Values estimated by a neural network for possibly hypothetical materials:

Calculations on MgBO3H in Pbcm, orthorhombic with ML-r2SCAN shifted to the HSE06 gap yield a birefringence Δn at long wavelengths of 0.07.
Calculations on GaKAsH in P3m1, trigonal with ML-r2SCAN shifted to the HSE06 gap yield a birefringence Δn at long wavelengths of 0.6.
With ML-r2SCAN shifted to the HSE06 gap, we obtain for Cs3NaGa4Te6 in C2/m a birefringence Δn at long wavelengths of 0.11.
With ML-r2SCAN+rVV10 shifted to the HSE06 gap, we obtain for KAs5 in Pmc21, orthorhombic a birefringence Δn at long wavelengths of 0.4.
Calculations on SnAl2Te in I-42d, tetragonal with ML-r2SCAN+rVV10 shifted to the HSE06 gap yield a birefringence Δn at long wavelengths of 0.03.
With ML-r2SCAN shifted to the HSE06 gap, we obtain for Hg4Sn2ZnBe8S18 in P-1, triclinic a birefringence Δn at long wavelengths of 0.15.
Calculations on PtMnSbO6 in C2/c, monoclinic with ML-r2SCAN shifted to the HSE06 gap yield a birefringence Δn at long wavelengths of 0.26.
Calculations on RhPdNaF6 in P42nm, tetragonal with ML-r2SCAN shifted to the HSE06 gap yield a birefringence Δn at long wavelengths of 0.04.